| Compound | Functional | Areal energy density of the interface [J/m2] |
|---|---|---|
| film of MgPd on CdSe (0001) | ML-r²SCAN | 0.11 |